Task: estimate the ML-r2SCAN+rVV10 result for a (10-11)-oriented surface of strontium magnesium zinc nitride SrMgZnN2 [P3].
Answer: ionization energy 2.9 eV

Q: What does ML-DFT (r2SCAN) give for a (100)-oriented surface of radium niobium oxide RaNb2O6 [Pbam]?
A: The ionization energy is 6.0 eV.

Q: What does ML-r2SCAN+rVV10 give for a (102)-oriented surface of Hf2CdGe3WO11 [Pmmn]?
A: The ionization energy is 5.4 eV.

Task: estimate the ML-DFT (r2SCAN) result for the (023) surface of ZrTi2O6 [Cm].
Answer: ionization energy 7.3 eV